Machine-learning estimates, not calculations

Task: estimate the ML-estimated HSE06 result for In on the Hf sublattice immediately neighbouring the Ca-on-Zr substitution in HfZrO4 (space group Pc) (an ordered alloy) (remark: shallow levels aren't counted).
Answer: -1/-3 ionization level above the VBM 1.48 eV

Q: What does ML-estimated HSE06 give for Al on In's site next to Li on Zn's site in InGaZnO4 (space group P2/m) (an ordered alloy)?
A: The reaction energy gain for Al_In(0) + Li_Zn(-1) → Al_In–Li_Zn(-1) is 0.03 eV.

Q: What does estimated HSE06 give for the first-neighbour pair formed by Si at a site normally held by O and an interstitial K atom in anatase TiO2?
A: The neutral complex dissociation energy is 0.74 eV.

Task: estimate the ML-predicted HSE06 result for Cl on Se's site next to interstitial C in zinc-blende ZnSe (remark: shallow levels aren't counted).
Answer: E(+2/+1) − E_VBM 0.08 eV

Q: What does ML-HSE06 give for interstitial Se atoms, q = +2 in zinc-blende ZnS?
A: The migration enthalpy is 1 eV.

Task: estimate the ML-estimated HSE06 result for one O atom in place of a host As atom and Co at an interstitial site on neighbouring sites in zinc-blende GaAs (space group F-43m) (remark: shallow levels aren't counted).
Answer: position of the +2/0 level above the VBM 0.44 eV

Task: estimate the ML-predicted HSE06 result for vacancy-assisted Na on Sc sites (with V_Sc) in the -5 charge state in Sc2O3 (bixbyite).
Answer: migration energy 2.22 eV

Q: What does ML-HSE06 give for substitutional Ca on the B sublattice beside Ca in place of one B atom in bulk hexagonal BN?
A: The binding energy of the pair in charge state -1 is 1.3 eV.